Learned estimates of DFT results for materials that may not exist (not calculations):

We ran ML-r2SCAN meta-GGA on GeTaSe₂ [P6₃/mmc, No. 194] and found that its formation enthalpy is -0.55 eV/atom.
When La6Cu5GaAl18 [P4mm] is calculated with ML-r2SCAN meta-GGA, the estimated bandgap energy is 0.00 eV.